A fitted model's guesses for possibly hypothetical materials (not first-principles results).

With ML-r2SCAN+rVV10, we obtain for O3PbS (space group P21/m, #11) a maximum phonon gap width Δω_max of 248 cm-1.
With ML-r2SCAN, we obtain for Nb5O15P (space group P212121, #19) a maximum phonon gap width Δω_max of 124 cm-1.
With ML-r2SCAN, we obtain for OTi (space group Fd-3m, #227) a maximum phonon gap width Δω_max of 37 cm-1.
Calculations on F7GaHf (space group R-3c, #167) with ML-r2SCAN+rVV10 yield a maximum phonon gap width Δω_max of 55 cm-1.